# Neural-network predictions for known or invented materials (not calculations)

With ML-r²SCAN, we obtain for HfSiO4 with a Pt3Ti overlayer (remark: a learned potential made the glass) an unrelaxed W_ad of 1.17 J m⁻².